A fitted model's guesses

Within ML-r2SCAN, Cd₄SnAs₂Se₃ (I4̄m2) is found to have a conduction-band effective mass of 0.062 m₀.
Within ML-r2SCAN with hybrid band edges, amorphous Si0.8Al0.2O1.9 on monolayer MoS2 (remark: a learned potential made the glass; this method failed a lab check) is found to have a conduction band offset ΔE_c (positive if lower in the semiconductor) of 2.96 eV.
Within ML-r2SCAN+rVV10, ZnIn2TeS3 (P1) (at 300 K) is found to have a lattice thermal conductivity κ_l in the absence of isotopic disorder of 5.7 W/mK.
Within ML-r2SCAN, Sr-doped Pd at 600 K is found to have a Gibbs energy of GB segregation of -1.07 eV.
the Bi₂Te₃(0001) [R3̄m]/CuInTe₂(001) [I4̄2d] interface, lattice match 3 was studied in ML-r2SCAN+rVV10 (remark: this method failed a lab check), where its work per unit area to separate the interface into two free surfaces equals 0.19 J/m2.
Mg on Cu's site in AgCuAl2O4 (I4) was studied in ML-HSE06 (remark: further charges may be stable), where its (1+/0) thermodynamic transition level above the valence band edge equals 2.22 eV.
Within ML-r2SCAN+rVV10, NaBi₃Te₅ (C2/m) is found to have a hole mass of 0.51 m₀.
Within ML-r2SCAN with HSE06 band edges, the PtIn₂/3C-SiC(001) metal-semiconductor junction (remark: this method failed a lab check) is found to have an n-type Schottky barrier height of 0.77 eV.